Rough figures, taken from calculations and perturbed at random

diamond cubic Si [Fd-3m], one Pt atom in place of a host Si atom immediately neighbouring Li at an interstitial site / approximate HSE06 / distance of the +1/0 level below the conduction band: 0.56 eV